Output of a DFT surrogate for materials that may not exist.

Mg3Te2S (space group P3m1)
functional: ML-TASK
predicted band gap: 3.4 eV

Cu3Au(111) contact to monolayer PdSe2
functional: ML-r²SCAN+rVV10 with HSE06 band edges
remark: this method failed a lab check
Schottky barrier to the conduction band: 0.9 eV